# Machine-learning estimates

Zn₄Ga₈Se₁₂SO₃ (space group Pm) | ML-r2SCAN+rVV10 and PBEsol+U | electronic dipole polarizability: 66.2 Å³ per formula unit
LiGaHfO₄ (space group Pnma) | ML-HSE06 hybrid DFT | electronic dipole polarizability: 8.4 Å³ per formula unit
Li₂₁La₃In₈O₃₂ (space group P1) | ML-HSE06 hybrid DFT | electronic dipole polarizability: 48.0 Å³ per formula unit
Rb₂Zn₃Se₄ (space group Ibam) | ML-r2SCAN meta-GGA | electronic dipole polarizability: 32.6 Å³ per formula unit
N5O9 (space group P1) | ML-r2SCAN+U and HSE06 | electronic dipole polarizability: 15.2 Å³ per formula unit
Zn₃₂Ta₁₅NbO₇₂ (space group P3) | ML-HSE06 hybrid DFT | electronic dipole polarizability: 46.5 Å³ per formula unit
C₁₄H₈PdF₄N₄O₄ (space group P1̄) | ML-HSE06 hybrid DFT | electronic dipole polarizability: 30.8 Å³ per formula unit
YNbO₃ (space group P1̄) | ML-HSE06 hybrid DFT | electronic dipole polarizability: 9.7 Å³ per formula unit
Si₂Te₅Se₃ (space group P2/m) | ML-HSE06 hybrid DFT | electronic dipole polarizability: 61.5 Å³ per formula unit
SrCo3(P2O7)2 (space group P21/c) | ML-HSE06 hybrid DFT | electronic dipole polarizability: 23.5 Å³ per formula unit
BiAu₃S₆ (space group C2/m) | ML-HSE06 hybrid DFT | electronic dipole polarizability: 43.4 Å³ per formula unit
SrO₃ (space group Aea2) | ML-HSE06 hybrid DFT | electronic dipole polarizability: 5.16 Å³ per formula unit
CaGa₂SnO₆ (space group R3) | ML-HSE06 hybrid DFT | electronic dipole polarizability: 12.8 Å³ per formula unit
Zr₃U₂Cr₃Cd₂F₃₀ (space group P1̄) | ML-r2SCAN+U and HSE06 | electronic dipole polarizability: 44.0 Å³ per formula unit
MnZrTeO6 (space group P312) | ML-HSE06 hybrid DFT | electronic dipole polarizability: 13.2 Å³ per formula unit
Ba₂La₂NiW₂O₁₂ (space group R3̄) | ML-HSE06 hybrid DFT | electronic dipole polarizability: 32.1 Å³ per formula unit